These calculated values have been blurred a little, so none is exact.

Note on a MoSeS/WTeS van der Waals heterostructure (remark: this method failed a lab check: barrier for holes): VBO (WTeS − MoSeS) with approximate r2SCAN+rVV10 with HSE06 band edges is -0.05 eV.
For InOBr on InSe (remark: this method failed a lab check: barrier for holes), approximate r2SCAN+rVV10 with HSE06 band edges gives the VBO (InSe − InOBr) as about 1.32 eV.
With the approximate r2SCAN+rVV10 with HSE06 band edges functional, the VBO (In2Se3-tet − YOI) for YOI on In2Se3-tet (remark: this method failed a lab check: barrier for holes) works out to about 1.61 eV.
Method: approximate r2SCAN+rVV10 with HSE06 band edges; property: VBO (PtS2 − Mo0.5W0.5Se2); structure: a Mo0.5W0.5Se2/PtS2 van der Waals heterostructure (remark: this method failed a lab check: barrier for holes); value: -2.12 eV.
